Estimated by a model fitted to DFT

S occupying one N site paired with Y on the Al sublattice at nearest-neighbour distance in wurtzite AlN was studied in ML-predicted HSE06 (remark: shallow levels aren't counted), where its transition level above valence band (0/-1) equals 5.6 eV.

Within estimated HSE06, Sr on B's site next to interstitial Mn in BN (F-43m) (remark: shallow levels aren't counted) is found to have a ε(0/-1) referenced to the valence band edge of 5.01 eV.

Li on Si's site next to interstitial Na in α-quartz SiO2 (P3221) was studied in estimated HSE06 (remark: shallow levels aren't counted), where its ε(-1/-2) referenced to the valence band edge equals 3.76 eV.

Within estimated HSE06, the F_O-F_i pair in HfZrO4 (Pc) (an ordered alloy) (remark: shallow levels aren't counted) is found to have a ε(+2/+1) − E_V of 0.55 eV.

Within estimated HSE06, the nearest-neighbour pair of Zr substituting for Hf and a single Ni interstitial in monoclinic HfO2 (P21/c) (remark: shallow levels aren't counted) is found to have a thermodynamic -1/-2 level above the valence band of 5.43 eV.

The N_O-Co_i pair in zircon-type HfSiO4 was studied in ML-predicted HSE06 (remark: shallow levels aren't counted), where its thermodynamic +2/+1 level above the valence band equals 2.09 eV.

Within estimated HSE06, O at a site normally held by N next to K occupying one Si site in β-Si3N4 (remark: shallow levels aren't counted) is found to have a +1/0 thermodynamic level (from VBM) of 0.66 eV.

The Nb_Ga-Ga_i pair in wurtzite GaN was studied in estimated HSE06 (remark: shallow levels aren't counted), where its transition level above valence band (+1/0) equals 3.03 eV.

Within ML-predicted HSE06, Fe on Y's site next to W on Y's site in bixbyite Y2O3 (remark: shallow levels aren't counted) is found to have a +3/+2 level relative to the VBM of 2.05 eV.

Within ML-estimated HSE06, the In_Ga-Mn_i complex in zinc-blende GaAs (remark: shallow levels aren't counted) is found to have a +1/0 level, VBM-referenced of 0.88 eV.

Within ML-estimated HSE06, Sn replacing a Si atom beside Pd substituting for Si in diamond cubic Si (Fd-3m) (remark: shallow levels aren't counted) is found to have a +1/0 level relative to the VBM of 0.36 eV.

Within ML-predicted HSE06, C at an interstitial site as a nearest neighbour of B at a site normally held by Si in SiGe, ordered as zinc blende (the real alloy is random) (remark: shallow levels aren't counted) is found to have a transition level for 0/-1 relative to the VBM of 0.67 eV.

Within surrogate HSE06, the V_C-Cu_i pair in 3C-SiC (F-43m) (remark: shallow levels aren't counted) is found to have a +1/0 thermodynamic level (from VBM) of 1.82 eV.

One N atom in an interstitial position as a nearest neighbour of Li substituting for Al in α-Al2O3 was studied in surrogate HSE06 (remark: shallow levels aren't counted), where its energy of the +2/+1 transition above the valence band top equals 0.73 eV.

Mo substituting for W paired with Re replacing a W atom in 2H-WSe2 (P63/mmc) was studied in ML-predicted HSE06 (remark: shallow levels aren't counted), where its energy of the 0/-1 transition above the valence band top equals 1.44 eV.

Within estimated HSE06, an interstitial Ni atom in the first coordination shell of substitutional Zr on the Sn site in rutile SnO2 (P42/mnm) (remark: shallow levels aren't counted) is found to have a thermodynamic +2/+1 level above the valence band of 1.95 eV.